crystal; space group; functional; result
Zr₆Sc₉Mn₃Nb₂N₂₀; No. 12; ML-r2SCAN; interband ε2 (1.25 eV) 15.5
PdGa5Co4; P4/mmm; ML-r2SCAN; spin polarisation of current 23 %